Machine-learning estimates, not calculations

Task: estimate the estimated DFT-HSE06 result for the (Ga_W–Si_W) defect complex in 2H-WSe2 (P6_3/mmc, no. 194).
Answer: association energy for neutral pair from neutral constituents (> 0 is attractive) 0.37 eV